Task: estimate the ML-r²SCAN shifted to the HSE06 gap result for LiVRuSn (space group F-43m).
Answer: efficiency of an ideal solar cell 0.5 μm thick by direct absorption 17.5 %

Q: What does ML-r²SCAN shifted to the HSE06 gap give for SrPbHgO$_2$Cl$_2$ (space group Cm)?
A: The efficiency of an ideal solar cell 0.5 μm thick by direct absorption is 0.1 %.

Task: estimate the ML-r²SCAN shifted to the HSE06 gap result for Ba$_3$In$_2$O$_4$S$_2$ (space group I4/mmm).
Answer: efficiency of an ideal solar cell 0.5 μm thick by direct absorption 16.2 %

Task: estimate the ML-r²SCAN+rVV10 shifted to the HSE06 gap result for Ge$_5$H$_6$P$_2$O$_5$ (space group P$\bar{1}$).
Answer: efficiency of an ideal solar cell 0.5 μm thick by direct absorption 0.0 %